Estimates, from a fitted model

# ML-estimated band gap energy [electron volts]; ML-estimated linear thermal expansion coefficient [10⁻⁶/K]; ML-estimated temperature of fusion [K]
NaY3GeS7 (P63) | 2.8 12.3 1467
Br2Cl4HfRb2 | 4.4 32.6 999
CaNd2O4 | 5.0 12.0 2295
GdRbS3Zn | 3.6 17.8 1506
GdNiO4Sm | 3.4 11.4 2143
Ge0.86SeSn0.14 | 1.0 14.3 782
Rb4S5Te (I4/m) | 2.1 31.7 768
Bi9Cu3K4Te17 | 0.35 21.8 878
LaTeF | 1.8 14.5 1768
ClV(SO4)2 | 2.3 17.2 603
B2MoPb6S12 | 1.8 17.6 987
K2Hg0.6Pb0.4Se2H4O2 | 2.3 23.6 657
Li1.7Na0.3SO4 | 7.9 23.9 969
MgAl1.98In0.02S4 | 4.2 10.3 1447
N2SeZr2 | 2.5 7.9 2432
Ge0.48Pb0.52S | 1.3 13.3 974
CaHfS3 | 2.3 12.0 1739
InRbS3 | 2.5 20.0 866
CsPr1.7Gd0.3Ag3Te5 | 1.2 18.0 1237
AgHgS0.25O0.75I | 2.1 20.9 809
Sr2.85Ca0.15FeMoO7 | 1.0 11.2 1736
Bi13Cs9S24 | 1.3 22.1 1052
Ba2AlCo0.3In0.7O5 (P63/mmc) | 2.6 10.6 1861
In2Tb(AsO4)3 | 3.9 6.3 1609
ErO3Sc | 5.9 8.7 2398
ErVO3.4S0.6 | 2.4 6.9 1721
Cu0.2Sb0.8AlTe2 (I-42d) | 1.0 12.3 920
Bi2Cl2FeO11 | 2.9 18.5 776
BiGaS3 | 1.8 10.6 1051
Cd3N2 | 0.41 14.0 1177
Mn0.65Mg0.35GeN2 (Pna21) | 2.7 5.3 1671
La0.31Y0.69H3 | 2.3 13.4 1322